These calculated values have been blurred a little, so none is exact.

The approximate r²SCAN shift of the band offsets (In0.5Al0.5As less InP) for the Sb-on-As or Sb-on-P substitutional defect at the interface of In$_{0.5}$Al$_{0.5}$As on (001) InP (0.72×10¹⁴ cm⁻²) is about 0.0 eV.
Property: shift of the band offsets (Al0.25Ga0.75As less GaAs); system: Bi in place of As at the interface of Al0.25Ga0.75As on GaAs(001) (0.78×10¹⁴ per cm²); approximate r²SCAN value: about -0.01 eV.
The table lists the approximate HSE shift of the band offsets (In0.5Al0.5P less In0.5Ga0.5P) for As replacing P at the interface between In$_{0.5}$Al$_{0.5}$P and the In$_{0.5}$Ga$_{0.5}$P(001) substrate (1.55×10¹⁴ cm⁻²) as 0.01 eV.
In the approximate r²SCAN description of substitutional Pb on Ge or Si sites at the Ge/Si(110) interface (0.8×10¹⁴ cm⁻²), the shift of the band offsets (Ge less Si) is about 0.0 eV.
For Pb in place of Ge or Si at the interface of Si0.5Ge0.5 on Ge(001) (1.55×10¹⁴ per cm²) (remark: the alloy is an ordered stand-in), we find the approximate r²SCAN shift of the band offsets (Si0.5Ge0.5 less Ge) to be 0.01 eV.
The entry for the In-on-Al or In-on-Ga substitutional defect at the interface of Al$_{0.25}$Ga$_{0.75}$As on (001) GaAs (1.56×10¹⁴ cm⁻²) records the approximate r²SCAN shift of the band offsets (Al0.25Ga0.75As less GaAs) as 0.01 eV.
Modelling N replacing Ge or Si at the interface between Si$_{0.5}$Ge$_{0.5}$ and the Si(001) substrate (1.69×10¹⁴ cm⁻²) (remark: another sort of site lies lower; the alloy is an ordered stand-in) with approximate r²SCAN, one finds that the shift of the band offsets (Si0.5Ge0.5 less Si) is about 0.02 eV.
Q: What is the approximate HSE shift of the band offsets (In0.5Al0.5As less InP) for the Fe-on-Al or Fe-on-In substitutional defect at the interface of In$_{0.5}$Al$_{0.5}$As on (001) InP (1.43×10¹⁴ cm⁻²)? A: 0.0 eV.
System: P replacing As at the interface between AlAs and the GaAs(001) substrate (1.56×10¹⁴ cm⁻²); functional: approximate HSE; shift of the band offsets (AlAs less GaAs): 0.0 eV.
Approximate r²SCAN shift of the band offsets (In0.5Al0.5As less In0.5Ga0.5As) for Sb in place of As at the interface of In0.5Al0.5As on In0.5Ga0.5As(001) (1.44×10¹⁴ per cm²): 0.00 eV.
Q: What is the approximate r²SCAN shift of the band offsets (Al0.25Ga0.75As less GaAs) for Sb in place of As at the interface of Al0.25Ga0.75As on GaAs(001) (0.78×10¹⁴ per cm²)? A: 0.0 eV.
In the case of the Mn-on-Al or Mn-on-Ga substitutional defect at the interface of AlN on (0001) GaN (2.85×10¹⁴ cm⁻²) (remark: a nearly equal site gives another shift), the shift of the band offsets (AlN less GaN) from approximate HSE is -0.23 eV.
Within approximate r²SCAN, the shift of the band offsets (InAs less GaSb) for B replacing Ga at the interface between InAs and the GaSb(001) substrate (0.66×10¹⁴ cm⁻²) comes to -0.03 eV.
The shift of the band offsets (AlAs less GaAs) obtained with approximate HSE for H as an interstitial at the interface of AlAs on GaAs(001) (1.56×10¹⁴ per cm²) (remark: a nearly equal site gives another shift) is -0.10 eV.
Evaluating the shift of the band offsets (Si0.5Ge0.5 less Si) for Pb replacing Ge or Si at the interface between Si$_{0.5}$Ge$_{0.5}$ and the Si(110) substrate (0.6×10¹⁴ cm⁻²) (remark: the alloy is an ordered stand-in) with approximate r²SCAN gives about 0.00 eV.
The shift of the band offsets (Al0.5Ga0.5As less GaAs) for P replacing As at the interface between Al$_{0.5}$Ga$_{0.5}$As and the GaAs(001) substrate (1.56×10¹⁴ cm⁻²), according to approximate r²SCAN, is about 0.0 eV.
We report the approximate HSE shift of the band offsets (Al0.25Ga0.75N less GaN) for Te replacing N at the interface between Al$_{0.25}$Ga$_{0.75}$N and the GaN(0001) substrate (2.85×10¹⁴ cm⁻²) as about 0.1 eV.
The predicted shift of the band offsets (Si0.5Ge0.5 less Si) for O as an interstitial at the interface of Si0.5Ge0.5 on Si(110) (1.19×10¹⁴ per cm²) (remark: the alloy is an ordered stand-in), using approximate HSE, is about 0.01 eV.
